HgCu₂In in P6₃/mmc by ML-r²SCAN → shear modulus 28.9 GPa
ErPt2 on CdZnTe2(001) by ML-r²SCAN → interface energy 0.40 J/m²
GaAs₁₋ₓSbₓ (x = 0.6875)/AlₓGa₁₋ₓAs (x = 0.25) interface, (001) orientation, at the in-plane lattice constant of GaAs by ML-HSE06 + spin-orbit coupling (remark: this method failed a lab check) → hole barrier from the first layer into the second 1.02 eV
Zr₄Nb₃Ag₃Te₄Rh in R3m by ML-r2SCAN+rVV10 → shear modulus 41.0 GPa
Si₁₋ₓGeₓ (x = 0.5)/Ge₁₋ₓSnₓ (x = 0.03125) interface, (001) orientation, at the in-plane lattice constant of Ge by ML-HSE06 + spin-orbit coupling (remark: this method failed a lab check) → hole barrier from the first layer into the second -0.36 eV
R-3m RbLuS2(0001) on I-4 InPS4(100) by ML-r2SCAN+rVV10 with HSE06 band edges → valence offset (film less substrate) 2.43 eV
Na₂SnP₂ in Pmm2 by ML-r2SCAN+rVV10 → hole mass 0.68 m_e
Co₆₂Ta₂₁Cu₁₇ amorphous alloy by ML-r²SCAN (remark: a learned potential made the glass) → density 11.48 g/cm³
SrCaMn2O6 in Cmmm by ML-r2SCAN+U → predicted band gap 0.94 eV
Sr₂GaTeSe₅ in Cmc2₁ by ML-HSE06 → predicted band gap 0.00 eV
a-Si₀.₆₄N₀.₂₇H₀.₀₉ (2.165 g/cm3) by ML-r2SCAN+rVV10 (remark: a learned potential made the glass) → Young's modulus 108 GPa
Bi₂Mo₃O₁₀(SO₃)₂ in C2/c by ML-DD-r2SCANH with spin-orbit coupling → predicted band gap 3.70 eV